Estimated by a model fitted to DFT

[surrogate r2SCAN+rVV10] P63/mmc Zn(0001) on Pnnm InS(100) (remark: this method failed a lab check: work of separation): ideal work of separation (W_sep) = 0.32 J/m2